Compound, Symmetry, System, Theory, Remark, Result
N18 Sc9 Sr8(001) surface, C2/m, -, ML-r²SCAN, -, workfunction 2.35 eV
Ca2 Ga12 Sc5 Y5, Imm2, -, ML-r²SCAN, -, shear modulus μ 43.3 GPa
Ga2 Ni1 Sc1, Cmcm, "single Ga ↔ Ni site swap, charge: 0", ML-r²SCAN, -, site-exchange energy for two neighboring atoms 1.22 eV
Hf1 O6 Si2, C2/c, niobium-on-hafnium substitution, ML-DD-RSH-CAM, further charges may be stable, charge-state transition level (0/+1) referenced to the VBM 5.01 eV
Ca1 F4 O4 V2(100) surface, C2/c, -, ML-r2SCAN+rVV10, -, E_vac − E_VBM 8.67 eV
La2 N4 Zn3, P4_2nm, "neutral nitrogen vacancy, N-rich", ML-r²SCAN, -, defect formation energy 1.31 eV
interface between Ta(110) and MgF2(100), -, -, ML-r2SCAN+rVV10 with HSE06 band edges, -, Φ_Bn 2.62 eV
Bi1 In2 Mg4, Cmcm, -, ML-r²SCAN, -, incompressibility 42.2 GPa
Au1 La2 Zn1(001) surface, Pmma, -, ML-r²SCAN, -, surface formation energy 0.84 J/m²
4H-SiC(0001) with a ZrRu2 overlayer, -, -, ML-r2SCAN with HSE06 band edges, this method failed a lab check, Φ_Bn 1.09 eV
Pr4Mg5Ge6, Cmc21, "Pr and Ge on each other's sites, charge: 0", ML-r²SCAN, -, site-exchange energy for two neighboring atoms 4.04 eV
Bi3 Ca4 Zn1, Pmm2, -, ML-r2SCAN+rVV10, -, incompressibility 37.2 GPa
Ag1 S1 Se1, Pnma, -, ML-r²SCAN, -, heat of formation -0.03 eV/atom
amorphous HfO2/B2O3-doped TiO2 (7.4 mol% HfO2 and 5.8 mol% B2O3), -, -, ML-r²SCAN, a learned potential made the glass, dielectric constant κ (static) 26.4
"Au2Ga on Si(111), with segregated Li", -, -, ML-r2SCAN with HSE06 band edges, this method failed a lab check, Φ_Bn 0.63 eV
"junction between AlAsSb (Sb content 43.75%) and InGaAs (In content 50%), pseudomorphic on GaSb(001)", -, -, ML-HSE06+SOC, this method failed a lab check, valence band offset (AlAs0.5625Sb0.4375 relative to In0.5Ga0.5As) -0.16 eV